ScPd–AlSb(001) interface
functional: ML-r2SCAN with HSE06 band edges
remark: this method failed a lab check
Schottky barrier Φn: 0.76 eV